Machine-learning estimates, not calculations

## Fd-3m YPt2(110) on F-43m ZnTe(110)
ML-r2SCAN+rVV10 results
remark: this method failed a lab check: work of separation
interfacial work of separation: 1.3 J m-2

## Sb (0001) on Ti-terminated Ti2AlC (0001) (211 MAX type)
ML-r2SCAN+rVV10 results
remark: this method has passed no lab check, and failed one on pairs that react
interfacial work of separation: 2.3 J m-2

## InGaP2 (100) [P-4m2] [zincblende (110)]/Si3Ge (112) [P-4m2] [diamond structure (110)] stack
ML-r2SCAN+rVV10 results
interfacial work of separation: 2.6 J m-2

## I4/mmm MoSi2(001) on P63/mmc Mo2GaC(10-10)
ML-r2SCAN+rVV10 results
interfacial work of separation: 2.8 J m-2

## BaNb4O6 (001) [P4/mmm]/TiO (20-1) [C2/m] stack
ML-r2SCAN+rVV10 results
interfacial work of separation: 2.6 J m-2

## ZrRu (111) [Pm-3m]/TiB (101) [Pnma] stack
ML-r2SCAN+rVV10 results
interfacial work of separation: 4.9 J m-2

## NiSi (011) [Pnma]/Ta3B2 (100) [P4/mbm] stack
ML-r2SCAN+rVV10 results
interfacial work of separation: 5.2 J m-2

## SrSn2As2 (0001) [R-3m]/V6Si5 (011) [Ibam] stack
ML-r2SCAN+rVV10 results
interfacial work of separation: 1.3 J m-2